Properties predicted by machine learning for materials that may not exist:

formula & symmetry & case & functional & remark & result \\
\hline
Fe3H9S2O15 & P1 & - & ML-r2SCAN+U & without LO-TO splitting & highest zone-center phonon frequency 3775 cm-1 \\
orthorhombic Y$_{3}$Al$_{8}$Ga$_{3}$ & Immm, No. 71 & - & ML-r2SCAN meta-GGA & - & plasma frequency 4.13 eV \\
RuAl (110)/Ti-terminated PbTiO$_{3}$ (100) (tetragonal perovskite type) & - & - & ML-r2SCAN+rVV10 & this method failed a lab check & work of separation 1.73 J/m² \\
Na(110) on Mg-ended KMgF3(001) (cubic perovskite structure) & - & - & ML-r2SCAN+rVV10 with HSE06 band edges & - & electron barrier 2.29 eV \\
amorphous SiO$_{2}$/HfO$_{2}$ with a mixed-oxide dipole layer (75% Th, 25% Ce) & - & - & ML-r2SCAN meta-GGA & a learned potential made the glass; this method failed a lab check; the HfO2 is largely crystalline & threshold shift -0.440 V \\
CuPd (110)/YTaO$_{4}$ ($\bar{1}$11) (M′-fergusonite type) & - & - & ML-r2SCAN+rVV10 & this method failed a lab check & work of separation 1.02 J/m² \\
TiNbGaC & P-6m2 & - & ML-r2SCAN meta-GGA & - & bulk modulus 171 GPa \\
monoclinic CaMg$_{3}$FeCu$_{5}$Pt$_{6}$ & C2/m, No. 12 & - & ML-r2SCAN meta-GGA & - & plasma frequency 3.58 eV \\
monoclinic calcium chromite (CaCr$_{2}$O$_{4}$) & P2$_{1}$/c, No. 14 & Ca–Cr antisite pair, charge: 0 & ML-r2SCAN+U & - & energy to exchange two nearby atoms 3.14 eV \\
Bi4SeS5 & R-3m & - & ML-r2SCAN+rVV10 & - & predicted band gap 0.84 eV \\
rhombohedral LiAgSnO$_{3}$ & R$\bar{3}$m, No. 166 & - & ML-r2SCAN meta-GGA & - & formation energy -1.51 eV/atom \\
Cu (001)/SrO (110) (rock salt type) & - & - & ML-r2SCAN+rVV10 with HSE06 band edges & - & electron barrier 1.71 eV \\
rhombohedral Ra$_{2}$Ca$_{6}$SiGe$_{3}$O$_{16}$ & R3m, No. 160 & - & ML-r2SCAN+rVV10 & - & shear modulus 50 GPa \\
monoclinic RbSrTaSe$_{4}$ & P2$_{1}$/m, No. 11 & - & ML-HSE06 hybrid DFT & - & predicted band gap 2.84 eV \\
rhombohedral PtRu$_{3}$Te$_{8}$ & R$\bar{3}$, No. 148 & - & ML-r2SCAN meta-GGA & - & shear modulus 73 GPa \\
hexagonal Al$_{5}$C$_{3}$N & P6$_{3}$/mmc, No. 194 & $\mathrm{Ni_{Al}}$ & ML-r2SCAN with HSE06 band edges & further charges may be stable & transition level above valence band (+1/0) 0.46 eV \\